Estimated by a model fitted to DFT

quartz (silicon(IV) oxide) (#154), vanadium at an interstitial site paired with a tin dopant on a silicon site by ML-estimated hybrid DFT (HSE06) (remark: shallow levels aren't counted) → (0/-1) level relative to the valence band maximum 6.42 eV